Surrogate-model predictions

cubic TbHg (111)/C49 ZrSi2 (001) interface by ML-estimated r²SCAN+rVV10 -> ideal work of separation 2.4 J/m2
monoclinic TaSb2 (10-1)/tetragonal TiAl3 (001) interface by ML-estimated r²SCAN+rVV10 -> ideal work of separation 2.1 J/m2
tetragonal MoSi2 (001)/tetragonal TiGa3 (001) interface by ML-estimated r²SCAN+rVV10 -> ideal work of separation 3.1 J/m2
rock-salt ThSe (100)/cubic ZrMo2 (100) interface by ML-estimated r²SCAN+rVV10 -> ideal work of separation 2.4 J/m2